1. orthorhombic Cr1 Li2 O3 (space group Fddd): ML-HSE06 electronic dielectric constant 4.62
2. triclinic Ge8 O1 Se7 (space group P-1): ML-r2SCAN electronic dielectric constant 11.4
3. Zn8Te7Se (space group F-43m): ML-r2SCAN r2SCAN high-frequency relative permittivity 7.64
4. triclinic C14H9NOS (space group P-1): ML-HSE06 electronic dielectric constant 3.33
5. tetragonal B1 O4 V1 (space group I41/amd): ML-r2SCAN r2SCAN high-frequency relative permittivity 6.36
6. trigonal Bi3 Cs4 O24 Rh1 Te4 (space group P312): ML-r2SCANh electronic dielectric constant 3.60
7. monoclinic O6 Si1 Sn2 (space group P21): ML-HSE06 electronic dielectric constant 3.56
8. trigonal Co4 O9 Ta2 (space group P-3c1): ML-r2SCAN+U and HSE06 electronic dielectric constant 4.54
9. orthorhombic C2A (space group Pbam): ML-r2SCAN+U and HSE06 electronic dielectric constant 3.14
10. tetragonal Be1 Hg1 Te2 (space group I-42d): ML-HSE06 electronic dielectric constant 8.8
11. monoclinic S4 Sn1 (space group C2/c): ML-r2SCAN+rVV10 and PBEsol+U electronic dielectric constant 6.99
12. monoclinic Hg3 Li3 Nb2 S12 Ta1 (space group P2): ML-r2SCAN r2SCAN high-frequency relative permittivity 6.22